| Formula | Space group | Case | Theory | Result |
|---|---|---|---|---|
| MnTlSi2P5 | Cm | - | ML-r2SCAN | E(lowest non-FM order) − E(FM) -32 meV per magnetic atom |
| NaLuMg2F8 | I422 | - | ML-r²SCAN + SOC | r2SCAN band gap with spin-orbit coupling 7.67 eV |
| hexagonal Zr5P3Fe | No. 193 | - | ML-r2SCAN | density of states at the Fermi level with spin-orbit coupling 0.528 per eV per atom |
| trigonal ordered Rb1.5Na0.5CrO4 | No. 164 | (0001) face | ML-r2SCAN | estimated surface gap 3.30 eV |